Values estimated by a neural network for materials that may not exist

K2LiInAs2 (Cmce), Se on As's site; ML-DFT-HSE06 (remark: further charges may be stable); (+/0) thermodynamic transition level above the valence band edge: 1.39 eV
trigonal Ga7AlP8 (P3), phosphorus vacancy; ML-DD-RSH-CAM (remark: further charges may be stable); (+/0) thermodynamic transition level above the valence band edge: 1.29 eV
ScVO4 (I41/amd), interstitial O; ML-r2SCAN with HSE06 band edges (remark: further charges may be stable); (+/0) thermodynamic transition level above the valence band edge: 1.16 eV
monoclinic Be3Se2S (Cc), selenium antisite on the beryllium site; ML-r2SCAN with HSE06 band edges (remark: further charges may be stable); (+/0) thermodynamic transition level above the valence band edge: 1.02 eV
cubic Zn4TeSe3 (P-43m), tellurium self-interstitial; ML-DFT-HSE06 (remark: further charges may be stable); (+/0) thermodynamic transition level above the valence band edge: 0.49 eV
monoclinic Y2Ti2O7 (P21), niobium dopant on a titanium site; ML-r2SCAN with HSE06 band edges (remark: further charges may be stable); (+/0) thermodynamic transition level above the valence band edge: 4.01 eV
monoclinic Sc2(Te2O5)(TeO3)2 (C2/c), copper interstitial defect; ML-DFT-HSE06 (remark: further charges may be stable); (+/0) thermodynamic transition level above the valence band edge: 3.18 eV
tetragonal Li4UO5 (I4/m), carbon dopant on an oxygen site; ML-DFT-HSE06 (remark: further charges may be stable); (+/0) thermodynamic transition level above the valence band edge: 2.29 eV
trigonal GaAl5Sb6 (P31m), antimony vacancy; ML-DD-RSH-CAM (remark: further charges may be stable); (+/0) thermodynamic transition level above the valence band edge: 0.76 eV
tetragonal NaBH4 (P42/nmc), barium dopant on a sodium site; ML-r2SCAN with HSE06 band edges (remark: further charges may be stable); (+/0) thermodynamic transition level above the valence band edge: 6.50 eV
monoclinic Hg2Ge2AsP3 (C2), antimony dopant on a germanium site; ML-r2SCAN with HSE06 band edges (remark: further charges may be stable); (+/0) thermodynamic transition level above the valence band edge: 0.49 eV
SnO2 (P42/mnm), N on O's site; ML-r2SCAN with HSE06 band edges (remark: further charges may be stable); (+/0) thermodynamic transition level above the valence band edge: 0.52 eV
SiC (R3m), P on C's site; ML-r2SCAN with HSE06 band edges (remark: further charges may be stable); (+/0) thermodynamic transition level above the valence band edge: 2.74 eV
hexagonal BaAgSb (P63/mmc), cobalt dopant on a silver site; ML-r2SCAN+rVV10 with HSE06 band edges (remark: further charges may be stable); (+/0) thermodynamic transition level above the valence band edge: 0.01 eV
tetragonal K2ZnGeS4 (I-4), sulfur self-interstitial; ML-DFT-HSE06 (remark: further charges may be stable); (+/0) thermodynamic transition level above the valence band edge: 0.57 eV
orthorhombic CaLa2Te4 (Cmcm), calcium self-interstitial; ML-r2SCAN with HSE06 band edges (remark: further charges may be stable); (+/0) thermodynamic transition level above the valence band edge: 1.32 eV
monoclinic Sr2Be3CdSe2S4 (P2/c), beryllium self-interstitial; ML-DFT-HSE06 (remark: further charges may be stable); (+/0) thermodynamic transition level above the valence band edge: 2.44 eV
monoclinic ZnFe2I8 (P21/c), gadolinium dopant on a zinc site; ML-DD-RSH-CAM (remark: further charges may be stable; 4f levels left out); (+/0) thermodynamic transition level above the valence band edge: 1.98 eV
rhombohedral PtS2 (R-3m), arsenic dopant on a sulfur site; ML-DFT-HSE06 (remark: further charges may be stable); (+/0) thermodynamic transition level above the valence band edge: 0.26 eV
orthorhombic BPSe4 (I222), silicon dopant on a boron site; ML-r2SCAN+rVV10 with HSE06 band edges (remark: further charges may be stable); (+/0) thermodynamic transition level above the valence band edge: 1.43 eV
tetragonal AgCuCdSiTe4 (I-4), indium dopant on a cadmium site; ML-r2SCAN+rVV10 with HSE06 band edges (remark: further charges may be stable); (+/0) thermodynamic transition level above the valence band edge: 1.02 eV
RhScO3 (Ibca), Mn on Rh's site; ML-DD-RSH-CAM (remark: further charges may be stable); (+/0) thermodynamic transition level above the valence band edge: 0.70 eV
Gd2O3 (Pccn), Zr on Gd's site; ML-DFT-HSE06 (remark: further charges may be stable); (+/0) thermodynamic transition level above the valence band edge: 4.64 eV
InGa2AlO6 (C2/m), In on Al's site; ML-r2SCAN with HSE06 band edges (remark: further charges may be stable); (+/0) thermodynamic transition level above the valence band edge: 0.60 eV
tetragonal MgHgSe2 (P-4m2), selenium antisite on the mercury site; ML-r2SCAN+rVV10 with HSE06 band edges (remark: further charges may be stable); (+/0) thermodynamic transition level above the valence band edge: 0.52 eV
triclinic Al2ZrO5 (P-1), oxygen vacancy; ML-DD-RSH-CAM (remark: further charges may be stable); (+/0) thermodynamic transition level above the valence band edge: 5.40 eV
triclinic C11H10N2O5 (P-1), oxygen vacancy; ML-DFT-HSE06 (remark: further charges may be stable); (+/0) thermodynamic transition level above the valence band edge: 0.34 eV
PtSc2ZrO6 (Cm), O vacancy; ML-r2SCAN with HSE06 band edges (remark: further charges may be stable); (+/0) thermodynamic transition level above the valence band edge: 1.31 eV
orthorhombic HgCdS2 (Pna21), indium dopant on a cadmium site; ML-r2SCAN+rVV10 with HSE06 band edges (remark: further charges may be stable); (+/0) thermodynamic transition level above the valence band edge: 1.31 eV
monoclinic Bi2ZnPtO6 (P21/c), platinum antisite on the zinc site; ML-DD-RSH-CAM (remark: further charges may be stable); (+/0) thermodynamic transition level above the valence band edge: 2.15 eV
tetragonal CuAlSe2 (I-42d), manganese dopant on a copper site; ML-DD-RSH-CAM (remark: further charges may be stable); (+/0) thermodynamic transition level above the valence band edge: 3.01 eV
orthorhombic Mg3ZnO4 (Pmmm), nitrogen dopant on an oxygen site; ML-r2SCAN with HSE06 band edges (remark: further charges may be stable); (+/0) thermodynamic transition level above the valence band edge: 0.92 eV